Bi2Sn2S5 (C2/m)
functional: ML-r²SCAN+rVV10 shifted to the HSE06 gap
zero-frequency electronic refractive index: 4.0

BaZn2N2 (I4/mcm)
functional: ML-DFT (r2SCAN)
I_IR of the strongest band: 2230 km/mol

La3Ag5Al6 (Immm)
functional: ML-DFT (r2SCAN)
R(633 nm): 59 %

HfPd5Cu2 (I4/mmm)
functional: ML-DFT (r2SCAN)
C_abs/V of a small sphere in water (700–1350 nm): 3.7 μm²/μm³